crystal	space group	system	method	remark	result
BeMgTe<sub>2</sub>	Pmc2<sub>1</sub>	-	ML-r2SCAN and r2SCAN+rVV10	-	static dielectric constant 8.0
ordered ZnSn<sub>0.5</sub>Si<sub>0.5</sub>P<sub>2</sub>	I-4	Si-site As	ML-r2SCAN with HSE06 band edges	further charges may be stable	acceptor ionization energy (-/0) 1.77 eV